ML estimates (not calculations).

When Ge28H20Fe2N4O20Sr (space group P-1, no. 2) is calculated with ML-r²SCAN+rVV10, the elastic constant C12 is 16 GPa.

We ran ML-DFT (r2SCAN) on Ni7Cu3 (space group C2/m, no. 12) and found that its elastic constant C12 is 164 GPa.

We ran ML-DFT (r2SCAN) on La4Nb3 (space group C2/m, no. 12) and found that its elastic constant C12 is 34 GPa.

When RbNdSc10Se16 (space group R-3m, no. 166) is calculated with ML-r²SCAN+rVV10, the elastic constant C12 is 25 GPa.

When MgGaAlO4 (space group P1, no. 1) is calculated with ML-r²SCAN+U, the elastic constant C12 is 125 GPa.

When La2MnIrN4 (space group I41/a, no. 88) is calculated with ML-DFT (r2SCAN), the elastic constant C12 is 101 GPa.

We ran ML-DFT (r2SCAN) on SrPdCuGe2 (space group I-4m2, no. 119) and found that its elastic constant C12 is 37 GPa.

When Sr10MgZn3Pd2Pt4 (space group Pm) is calculated with ML-DFT (r2SCAN), the elastic constant C12 is 25 GPa.

We ran ML-r²SCAN+U on Cs5Fe2Co3O10 (space group P21, no. 4) and found that its elastic constant C12 is 33 GPa.

When La6Zn4In5Sn5 (space group Cmmm, no. 65) is calculated with ML-DFT (r2SCAN), the elastic constant C12 is 38 GPa.

We ran ML-DFT (r2SCAN) on MgCuGe2Al4 (space group P4/mmm, no. 123) and found that its elastic constant C12 is 51 GPa.

When Sr2CuAgSb2 (space group P-6m2) is calculated with ML-DFT (r2SCAN), the elastic constant C12 is 41 GPa.

We ran ML-DFT (r2SCAN) on Pb5Zr4GeO15 (space group Cm, no. 8) and found that its elastic constant C12 is 94 GPa.

When Y5Te6 (space group Cmmm, no. 65) is calculated with ML-DFT (r2SCAN), the elastic constant C12 is 15 GPa.

We ran ML-DFT (r2SCAN) on Ta4Au2N (space group Fd-3m, no. 227) and found that its elastic constant C12 is 188 GPa.

We ran ML-r²SCAN+rVV10 on La3AlC3 (space group Pmma, no. 51) and found that its elastic constant C12 is 36 GPa.